Estimated by a model fitted to DFT

With ML-estimated r2SCAN+rVV10, we obtain for Ccce AuSn4(010) on P-6m2 MoP(10-10) an ideal work of separation (W_sep) of 1.31 J/m^2.
With ML-estimated r2SCAN+rVV10, we obtain for P2/c ZnWO4(010) on Cmcm CsCuO(010) an ideal work of separation (W_sep) of 0.42 J/m^2.
With ML-estimated r2SCAN+rVV10, we obtain for the Fm3̄m Pt(100)/C2/m As₂Te₃(100) interface (remark: this method failed a lab check: work of separation) an ideal work of separation (W_sep) of 2.76 J/m^2.
With ML-estimated r2SCAN+rVV10, we obtain for the I4̄2m Cu₂CdSiTe₄(001)/Pnnm CaBr₂(010) interface an ideal work of separation (W_sep) of 0.26 J/m^2.
With ML-estimated r2SCAN+rVV10, we obtain for the I4/mmm Pt₂Si(100)/I4/mmm Ba₃In₂O₆(001) interface (remark: this method failed a lab check: work of separation) an ideal work of separation (W_sep) of 1.26 J/m^2.
With ML-estimated r2SCAN+rVV10, we obtain for an Au(111) coating on LaGaO₃(100) (remark: this method failed a lab check: a work of adhesion's change between two substrates) a separation work of 0.83 J/m^2.
Calculations on Fddd TiSi2(001) on R-3m Sr3P2O8(0001) with ML-estimated r2SCAN+rVV10 (remark: this method failed a lab check: work of separation) yield an ideal work of separation (W_sep) of 0.62 J/m^2.
Calculations on P63/mmc Cr2AlC(0001) on R-3 CaPdF6(01-12) with ML-estimated r2SCAN+rVV10 (remark: this method failed a lab check: work of separation) yield an ideal work of separation (W_sep) of 5.62 J/m^2.
Calculations on a Ta(110) coating on V-ended V₂AlC(0001) with ML-estimated r2SCAN+rVV10 (remark: this method has passed no lab check, and failed one on pairs that react) yield a separation work of 5.21 J/m^2.
Calculations on the P4/mmm TaRu(101)/Cmcm NbB(010) interface with ML-estimated r2SCAN+rVV10 yield an ideal work of separation (W_sep) of 4.63 J/m^2.
With ML-estimated r2SCAN+rVV10, we obtain for the Fm3̄m HfO₂(110)/Fm3̄m K₂S(110) interface an ideal work of separation (W_sep) of 1.42 J/m^2.
With ML-estimated r2SCAN+rVV10, we obtain for R-3m AgScO2(01-12) on Fm-3m MgO(100) an ideal work of separation (W_sep) of 0.89 J/m^2.
With ML-estimated r2SCAN+rVV10, we obtain for the Fd3̄m LuRh₂(100)/I4̄2d CaGeN₂(110) interface (remark: this method failed a lab check: work of separation) an ideal work of separation (W_sep) of 2.78 J/m^2.
Calculations on the P6₃/mmc Nb₂AlC(0001)/Im3̄m W(111) interface with ML-estimated r2SCAN+rVV10 yield an ideal work of separation (W_sep) of 5 J/m^2.
Calculations on the Pnnm PtGe₂(110)/Cmcm YGe₃(001) interface with ML-estimated r2SCAN+rVV10 yield an ideal work of separation (W_sep) of 1.56 J/m^2.
With ML-estimated r2SCAN+rVV10, we obtain for a Mo(110) coating on Si-ended Ti₃SiC₂(0001) (remark: this method has passed no lab check, and failed one on pairs that react) a separation work of 4.69 J/m^2.
Calculations on the Fd3̄m Pd₁₃Te₃(111)/F4̄3m InAs(111)A interface with ML-estimated r2SCAN+rVV10 (remark: this method failed a lab check: work of separation) yield an ideal work of separation (W_sep) of 2.44 J/m^2.
With ML-estimated r2SCAN+rVV10, we obtain for the Fm3̄m HoS(100)/Fd3̄m LuRh₂(111) interface an ideal work of separation (W_sep) of 2.33 J/m^2.
With ML-estimated r2SCAN+rVV10, we obtain for the P3̄m1 Ta₂C(011̄1)/P6₃/mmc Cr₂AlC(101̄0) interface an ideal work of separation (W_sep) of 2.75 J/m^2.
Calculations on the Fm3̄m Ag(111)/Pm3̄m RbGeI₃(110) interface with ML-estimated r2SCAN+rVV10 (remark: this method failed a lab check: work of separation) yield an ideal work of separation (W_sep) of 0.45 J/m^2.
Calculations on the Cmcm YGe₃(010)/R3̄c TeO₃(011̄2) interface with ML-estimated r2SCAN+rVV10 (remark: this method failed a lab check: work of separation) yield an ideal work of separation (W_sep) of 5.27 J/m^2.
With ML-estimated r2SCAN+rVV10, we obtain for the Cmc2₁ Bi₂GeO₅(100)/P2₁/m HfSe₃(001) interface an ideal work of separation (W_sep) of 0.26 J/m^2.
With ML-estimated r2SCAN+rVV10, we obtain for the P6/mmm ThIr₅(0001)/R3̄ CaSnO₃(0001) interface (remark: this method failed a lab check: work of separation) an ideal work of separation (W_sep) of 1.92 J/m^2.
With ML-estimated r2SCAN+rVV10, we obtain for Cmcm YGe(010) on Pm-3m LaZn(110) an ideal work of separation (W_sep) of 1.9 J/m^2.
Calculations on Pm-3m HoMg(110) on Fm-3m Be2C(111) with ML-estimated r2SCAN+rVV10 (remark: this method failed a lab check: work of separation) yield an ideal work of separation (W_sep) of 1.28 J/m^2.
With ML-estimated r2SCAN+rVV10, we obtain for the Pm3̄m TiIr₃(100)/Im3̄m W(111) interface an ideal work of separation (W_sep) of 5.61 J/m^2.
Calculations on Pm-3m CoGa(110) on Cmcm YGe3(010) with ML-estimated r2SCAN+rVV10 yield an ideal work of separation (W_sep) of 2.83 J/m^2.
With ML-estimated r2SCAN+rVV10, we obtain for Cmcm YGe(111) on R-3m LiPb(10-11) an ideal work of separation (W_sep) of 1.24 J/m^2.
Calculations on the Pm3̄m ScRh₃(100)/Pa3̄ RuSe₂(100) interface with ML-estimated r2SCAN+rVV10 (remark: this method failed a lab check: work of separation) yield an ideal work of separation (W_sep) of 2.65 J/m^2.
With ML-estimated r2SCAN+rVV10, we obtain for I41/amd WB(001) on P-3m1 Nd2O3(01-11) (remark: this method failed a lab check: work of separation) an ideal work of separation (W_sep) of 1.47 J/m^2.
Calculations on a K(110) coating on MgF₂(110) with ML-estimated r2SCAN+rVV10 (remark: this method failed a lab check: a work of adhesion's change between two substrates) yield a separation work of 0.43 J/m^2.
Calculations on the Pnma ZrGe(001)/Im3̄m Fe(100) interface with ML-estimated r2SCAN+rVV10 yield an ideal work of separation (W_sep) of 2.94 J/m^2.